Values estimated by a neural network for known or invented materials.

crystal; space group; system; method; result
Pd2ZnAl; P21; (10-1) surface; ML-RPBE; adsorption energy of CO by RPBE -0.73 eV
(001) tetragonal HfRb4C4 surface; I4/m, no. 87; -; ML-RPBE; adsorption energy of CO by RPBE -0.64 eV
(001) monoclinic YZrO2N surface; P2_1, no. 4; -; ML-DFT (r2SCAN); adsorption energy of N by r2SCAN 1.34 eV
(11-21) hexagonal Ca3In2Pb3 surface; P-62m, no. 189; -; ML-RPBE; adsorption energy of N by RPBE 0.40 eV
(11-20) rhombohedral LaNi surface; R-3m, no. 166; -; ML-DFT (r2SCAN); adsorption energy of CO by r2SCAN -2.38 eV
(111) monoclinic Sc8Ga3Sb3 surface; C2, no. 5; -; ML-DFT (r2SCAN); adsorption energy of H by r2SCAN -1.15 eV
(310) tetragonal Ir3Si surface; I4/mcm, no. 140; -; ML-RPBE; adsorption energy of N by RPBE -0.29 eV
(0001) hexagonal Gd3FeAlS7 surface; P6_3, no. 173; -; ML-RPBE; adsorption energy of C by RPBE 4.05 eV
Sr4CoW3O12; P-1; (021) surface; ML-DFT (r2SCAN); adsorption energy of OH by r2SCAN -2.01 eV
(001) monoclinic KLaMgWO6 surface; C2/m, no. 12; -; an ML model of the study of adsorption in HSE06 (starting from r2SCAN's structures); adsorption energy of OH by HSE06 1.79 eV
(121) orthorhombic MgPt8In2 surface; Immm, no. 71; -; ML-RPBE; adsorption energy of CH3 by RPBE 0.76 eV
CuAlF6; P-1; (01-1) surface; an ML model of the study of adsorption in HSE06 (starting from r2SCAN's structures); adsorption energy of CO by HSE06 -0.80 eV
(10-11) hexagonal Ba3Sr3AuIn2 surface; P-62m, no. 189; -; ML-BEEF-vdW, on RPBE's structures; adsorption energy of Cl by BEEF-vdW -2.96 eV
(0001) hexagonal Zr2SnC surface; P6_3/mmc, no. 194; -; ML-RPBE; adsorption energy of O by RPBE -3.17 eV
(41-50) rhombohedral ZrVO3 surface; R-3, no. 148; -; an ML model of the study of adsorption in HSE06+D4 (starting from r2SCAN's structures); adsorption energy of CO by HSE06+D4 -1.18 eV
As2InTe4; R-3m; (0001) surface; ML-RPBE; adsorption energy of CO by RPBE 0.05 eV
Zn4FeS5; Immm; (010) surface; ML-RPBE; adsorption energy of C by RPBE 4.32 eV
(111) cubic Sb3AlC surface; Pm-3m, no. 221; -; ML-RPBE; adsorption energy of C by RPBE 3.30 eV
(210) cubic Zr3Zn surface; Pm-3n, no. 223; -; an ML model of the study of adsorption in HSE06 (starting from r2SCAN's structures); adsorption energy of CO by HSE06 -3.08 eV
(112) tetragonal ordered Pt3In0.5Ga0.5 surface; P4/mmm, no. 123; -; ML-DFT (r2SCAN); adsorption energy of OH by r2SCAN 0.29 eV
(0001) rhombohedral Ir2Ni3Ge surface; R-3m, no. 166; -; an ML model of the study of adsorption in HSE06 (starting from r2SCAN's structures); adsorption energy of O by HSE06 0.77 eV
(100) orthorhombic Y3Pt surface; Pnma, no. 62; -; an ML model of the study of adsorption in HSE06+D4 (starting from r2SCAN's structures); adsorption energy of H by HSE06+D4 -1.27 eV
(001) tetragonal NbIrAs surface; P4/nmm, no. 129; -; ML-RPBE; adsorption energy of H by RPBE -0.12 eV
GeH2; Cmcm; (100) surface; ML-RPBE; adsorption energy of H by RPBE 1.14 eV
(20-21) hexagonal NiPo surface; P6_3/mmc, no. 194; -; an ML model of the study of adsorption in HSE06+D4 (starting from r2SCAN's structures); adsorption energy of H by HSE06+D4 -0.17 eV
(001) orthorhombic TaFeB2 surface; Amm2, no. 38; -; an ML model of the study of adsorption in HSE06 (starting from r2SCAN's structures); adsorption energy of O by HSE06 -0.59 eV
(107) tetragonal Zr2Rh surface; I4/mmm, no. 139; -; ML-DFT (r2SCAN); adsorption energy of F by r2SCAN -2.82 eV
(010) orthorhombic TiHfGe surface; Cmcm, no. 63; -; ML-DFT (r2SCAN); adsorption energy of OH by r2SCAN -1.94 eV
(0001) hexagonal ZrTi2N surface; P6_3/mmc, no. 194; -; ML-DFT (r2SCAN); adsorption energy of H by r2SCAN -1.52 eV
(100) monoclinic CuBiPd surface; P2_1/c, no. 14; -; an ML model of the study of adsorption in HSE06+D4 (starting from r2SCAN's structures); adsorption energy of S by HSE06+D4 -0.37 eV
(11-20) hexagonal PtIn surface; P6_3/mmc, no. 194; -; an ML model of the study of adsorption in HSE06 (starting from r2SCAN's structures); adsorption energy of H by HSE06 -0.52 eV
(101) tetragonal Sr4Ru surface; I4_1/amd, no. 141; -; ML-RPBE; adsorption energy of O by RPBE -2.13 eV